WB₂O₆(001) surface [#18] by ML-r2SCAN+U+rVV10 => valence band maximum below the vacuum level 8.52 eV
Zn₂OS(100) surface [#33] by ML-r2SCAN+U+rVV10 => valence band maximum below the vacuum level 6.31 eV
ZnGeP₂(001) surface [#5] by ML-DFT (r2SCAN) => valence band maximum below the vacuum level 5.22 eV
Gd₅C₂ClO₁₁(11-20) surface [#156] by ML-DFT (r2SCAN) => valence band maximum below the vacuum level 5.10 eV
NaLiSe [P63/mmc], (10-11) surface by ML-DFT (r2SCAN) => valence band maximum below the vacuum level 4.08 eV
W₃Ho₂O₁₂(01-12) surface [#167] by ML-DFT (r2SCAN) (remark: 4f levels left out) => valence band maximum below the vacuum level 8.30 eV
Sc₂Mn₂S₅(110) surface [#20] by ML-r2SCAN+rVV10 => valence band maximum below the vacuum level 5.60 eV
AuLaSrO₃(010) surface [#63] by ML-DFT (r2SCAN) => valence band maximum below the vacuum level 4.22 eV
ZnCa₃O₄(10-14) surface [#152] by ML-DFT (r2SCAN) => valence band maximum below the vacuum level 4.07 eV
Mo₄ZrMgK₂O₁₆(100) surface [#12] by ML-r2SCAN+rVV10 => valence band maximum below the vacuum level 6.80 eV
NH4Cd2F5 [P21/m], (20-1) surface by ML-r2SCAN+rVV10 => valence band maximum below the vacuum level 7.95 eV
InFeCu₂Te₄(106) surface [#82] by ML-DFT (r2SCAN) => valence band maximum below the vacuum level 4.99 eV